# Machine-learning estimates for materials that may not exist (not first-principles results)

## amorphous Al0.89Nb0.11O1.61
ML-r2SCAN results
remark: a learned potential made the glass
static dielectric constant: 10.1